Estimates for ideal, clean interfaces

Pnma MoO3(100) on P6/mmm Li3N(10-10) by ML-estimated r2SCAN+rVV10 => work of separation per unit area 1.53 J/m²
cubic TiW(110) [bcc (110)] deposited on fluorite-type PtIn2(110) by ML-estimated r2SCAN+rVV10 => work of separation per unit area 3.58 J/m²
tetragonal Cr5B3(101) deposited on cubic Rb2Se(110) by ML-estimated r2SCAN+rVV10 (remark: this method failed a lab check: work of separation) => work of separation per unit area 1.23 J/m²
Fm-3m SnTe(110) on P63/mmc Na3As(0001) by ML-estimated r2SCAN+rVV10 => work of separation per unit area 0.68 J/m²